ML-DFT (r2SCAN) gives monoclinic ZnV2BaO7 [C2/c, monoclinic] a static dielectric constant ε0 of 10.4.

ML-DFT (r2SCAN) gives tetragonal Ti2Tl2O7 [P43212, tetragonal] a static dielectric constant ε0 of 46.1.